Machine-learning estimates, not calculations

With estimated r²SCAN+rVV10, we obtain for a film of Rb2PtCl6(111) on Sr2NI(0001) an ideal work of separation of 0.15 J m⁻². Calculations on P-3m1 PtTe2(0001) on F-43m GaN(110) with estimated r²SCAN+rVV10 (remark: this method failed a lab check: work of separation) yield an ideal work of separation of 0.48 J m⁻². With estimated r²SCAN+rVV10, we obtain for a film of LaB6(111) on FeP2(001) (remark: this method failed a lab check: work of separation) an ideal work of separation of 2.34 J m⁻². With estimated r²SCAN+rVV10, we obtain for the Na(110)/CaO(110) interface (remark: this method failed a lab check: a work of adhesion's change between two substrates) an ideal work of separation of 0.84 J m⁻². With estimated r²SCAN+rVV10, we obtain for P6/mmm LaCu2(10-11) on P4/mmm NbIr(100) an ideal work of separation of 3.83 J m⁻². Calculations on Pm-3m YbIn(110) on F-43m ScAuSn(110) with estimated r²SCAN+rVV10 (remark: this method failed a lab check: work of separation) yield an ideal work of separation of 2.29 J m⁻². Calculations on I4/mmm WSi2(001) on Pm-3m Ca3BiN(100) with estimated r²SCAN+rVV10 (remark: this method failed a lab check: work of separation) yield an ideal work of separation of 1.88 J m⁻². Calculations on a film of MoP2(010) on ZnSnF6(01-12) with estimated r²SCAN+rVV10 (remark: this method failed a lab check: work of separation) yield an ideal work of separation of 0.52 J m⁻².